bilayer CrBr₃
functional: ML-r2SCAN+rVV10
remark: this method failed a lab check
work of separation W_sep: 0.202 J/m2

BaLa₂S₅Zn in I4/mcm, tetragonal, Va_Zn defect, at the chemical potential limit most favorable to the defect
functional: ML-r2SCAN with HSE06 band edges
remark: further charges may be stable
formation energy for EF in the middle of the band gap: 0.62 eV

amorphous As₃₂Sb₁₃Se₃₂Si₁₆Te₇
functional: ML-HSE06 hybrid DFT
remark: a learned potential made the glass
estimated band gap (tail states excluded): 1.89 eV

AgCa₂Sn₃ in Cmcm, orthorhombic
functional: ML-r2SCAN meta-GGA
ħω_p (r²SCAN): 3.23 eV